A fitted model's guesses (not calculations).

[ML-r2SCAN+rVV10] BiSc3O6 in R-3m, (0001) surface: ionization potential (IP) = 4.74 eV
[ML-r2SCAN+rVV10] (100) BiFeCl4 surface in P4/nnc, No. 126: ionization potential (IP) = 6.08 eV
[ML-DFT (r2SCAN)] (0001) BeAl2Ta2O9 surface in R-3c, No. 167: ionization potential (IP) = 7.36 eV
[ML-r2SCAN+rVV10] (120) YSb3Se6 surface in Ama2, No. 40: ionization potential (IP) = 5.40 eV
[ML-DFT (r2SCAN)] (SF6)(F2) in C2/c, (100) surface: ionization potential (IP) = 9.69 eV
[ML-r2SCAN+rVV10] (120) Na3LiAc4S8 surface in I4/m, No. 87: ionization potential (IP) = 4.91 eV
[ML-r2SCAN+rVV10] (11-1) Rb2SiS3 surface in C2/m, No. 12: ionization potential (IP) = 4.53 eV
[ML-r2SCAN+U+rVV10] (100) GaCrAsO6 surface in P42nm, No. 102: ionization potential (IP) = 7.57 eV
[ML-DFT (PBEsol)] Li2CuPS4 in I-4, (103) surface: ionization potential (IP) = 5.31 eV
[ML-r2SCAN+rVV10] (100) TbHoI2O8 surface in I-4, No. 82 (remark: 4f levels left out): ionization potential (IP) = 6.60 eV
[ML-r2SCAN+rVV10] (100) MgSnSiO5 surface in C2/c, No. 15: ionization potential (IP) = 7.07 eV
[ML-DFT (r2SCAN)] (001) CaSbO2Cl surface in Cmcm, No. 63: ionization potential (IP) = 5.84 eV